- trigonal Mg₆PdAg₂ intermetallic (space group P3̄m1): ML-DFT (r2SCAN) plasma energy ħω_p 7.03 eV
- Ga5BiP4 (space group Pmn21): ML-r2SCAN+rVV10 plasma energy ħω_p 1.77 eV
- orthorhombic Zn₃SbAs₄ (space group Pmn2₁): ML-DFT (r2SCAN) plasma energy ħω_p 2.72 eV
- monoclinic hafnium zirconium selenide (HfZrSe₃) (space group C2/m): ML-DFT (r2SCAN) plasma energy ħω_p 3.45 eV
- cubic Ca₂CuZn intermetallic (space group Fm3̄m): ML-DFT (r2SCAN) plasma energy ħω_p 6.05 eV
- Mn4CoPdCN (space group P-6m2): ML-DFT (r2SCAN) plasma energy ħω_p 2.62 eV
- monoclinic Sc₇In₄Si₂Ni₆Ag₂ (space group C2/m): ML-DFT (r2SCAN) plasma energy ħω_p 2.62 eV
- Sc2Zr5N8 (space group R-3m): ML-DFT (r2SCAN) plasma energy ħω_p 3.74 eV
- HfZr2Ir2PdAl3 (space group I4mm): ML-DFT (r2SCAN) plasma energy ħω_p 3.28 eV
- cubic lithium cobalt oxide (LiCo₄O₈) (space group F4̄3m): ML-DFT (r2SCAN) plasma energy ħω_p 1.02 eV
- rhombohedral YIn₂SiNiPtAu₄ (space group R3̄m): ML-DFT (r2SCAN) plasma energy ħω_p 5.04 eV
- hexagonal BaNi₅ intermetallic (space group P6/mmm): ML-DFT (r2SCAN) plasma energy ħω_p 3.71 eV
- tetragonal Ca₄CuIn₃ intermetallic (space group P4/mmm): ML-DFT (r2SCAN) plasma energy ħω_p 5.55 eV
- La3Si5 (space group Cmcm): ML-DFT (r2SCAN) plasma energy ħω_p 2.70 eV
- orthorhombic ordered Hf₀.₅Zr₀.₅Pd₃ (space group P2₁2₁2): ML-DFT (r2SCAN) plasma energy ħω_p 3.04 eV
- tetragonal rhodium palladium indium boride (Rh₂PdInB) (space group P4/mmm): ML-DFT (r2SCAN) plasma energy ħω_p 1.78 eV
- hexagonal scandium niobium boride (Sc₇NbB₁₆) (space group P6/mmm): ML-DFT (r2SCAN) plasma energy ħω_p 4.37 eV
- Mg6Ga3AgBi2 (space group P-3m1): ML-DFT (r2SCAN) plasma energy ħω_p 5.63 eV
- monoclinic radium protactinium nickel carbide (RaPa₃Ni₃C₅) (space group C2/m): ML-DFT (r2SCAN) plasma energy ħω_p 1.82 eV
- MnCo2Al3 (space group P4/mmm): ML-DFT (r2SCAN) plasma energy ħω_p 3.61 eV
- monoclinic NiTeIr₆Pd₆S₁₅ (space group C2/m): ML-r2SCAN, from the Fermi surface average plasma frequency 1.48 eV
- trigonal Sr₃Ag₂Ga intermetallic (space group P3̄m1): ML-DFT (r2SCAN) plasma energy ħω_p 3.63 eV
- tetragonal NbPt₂OGa (space group P4/mmm): ML-DFT (r2SCAN) plasma energy ħω_p 4.62 eV
- hexagonal Sc₂CdPd₄Cu intermetallic (space group P6̄2m): ML-DFT (r2SCAN) plasma energy ħω_p 4.31 eV